Machine-learning estimates, not calculations

Task: estimate the ML-HSE06 result for substitutional P on the Zr site paired with substitutional Sc on the Zr site in monoclinic zirconium oxide in P21/c, monoclinic (remark: shallow levels aren't counted).
Answer: trap level E_t − E_v (0/2−) 4.28 eV